{"compound": "orthorhombic Pd4SiIn", "space_group": "Pnma, no. 62", "system": "(110)-oriented surface", "method": "ML-DFT-r2SCAN", "surface energy [J/m2]": 1.33}
{"compound": "Ga0.5625In0.4375P–Ga0.25Al0.75As heterointerface on GaAs(110)", "method": "ML-HSE06 + SOC", "remark": "this method failed a lab check", "electron barrier from the first layer into the second [eV]": 0.05}
{"compound": "orthorhombic ferric sulfide", "space_group": "Pbcn, no. 60", "system": "neutral Fe vacancy (V_Fe), Fe-rich", "method": "ML-DFT-r2SCAN", "defect formation energy [eV]": 1.76}
{"compound": "film of Pt(111) [Fm-3m] on AlTaO4(010) [Pbcn]", "method": "ML-r2SCAN+rVV10", "remark": "this method failed a lab check", "work of separation [J/m²]": 1.27}